- CoSiTe3 (R-3): ML-r²SCAN+rVV10 gap to the next-higher conduction band 0.35 eV
- Mg9Si8Hg3Se24 (P-31c): ML-r²SCAN+rVV10 shifted to the HSE06 gap theoretical maximum power conversion efficiency of a 0.5 μm thick solar cell from direct absorption 13.3 %
- WNiPd (Imm2): ML-DFT-r2SCAN imaginary part of the interband dielectric function at 3 eV 27.4
- Sc2Si2O7 (scandium pyrosilicate) (C2/m), at a temperature of 300 K: ML-DFT-r2SCAN 90% thermal conductivity accumulation frequency 270 cm^-1